# Machine-learning estimates (not simulated directly)

[ML-r²SCAN] NiCN2 in P63/mmc (remark: without LO-TO splitting): highest zone-center phonon = 2166 cm-1
[ML-r²SCAN] monoclinic BaBe₂Nb₂O₈ in P2₁/c (remark: without LO-TO splitting): highest zone-center phonon = 989 cm-1